Estimated by a model fitted to DFT

Crystal & Case & Method & Binding energy (positive if they attract) (Ba_C(+2) + Sc_Si(-1) → Ba_C–Sc_Si(+1)) [eV] \\
\hline
4H-silicon carbide & pair made of C-site Ba and Si-site Sc ($\mathrm{Ba_{C}}$–$\mathrm{Sc_{Si}}$) & ML-HSE & 1.89 \\